A fitted model's guesses for known or invented materials

* rhombohedral Al31TaO48 (#146), V_O: ML-r2SCAN with HSE06 band edges (remark: further charges may be stable) (0/+) level relative to the valence band maximum 1.2 eV
* HfIr3 on α-Ga2O3(0001): ML-r²SCAN interface energy E_int 0.6 J/m2
* Sb5AlPb2 (I4/mcm): ML-r²SCAN K0 39 GPa
* trigonal CaLi5Mg2V8B18F2 (#156): ML-r²SCAN predicted bandgap energy 0.0 eV